Learned estimates of DFT results for known or invented materials

Cd2 Hg2 Mg1 S5 in I-4m2, no. 119, sulfur vacancy, under the most favorable growth conditions for the defect | ML-r2SCAN+rVV10 with HSE06 band edges (remark: further charges may be stable) | defect formation energy at mid-gap: 1.17 eV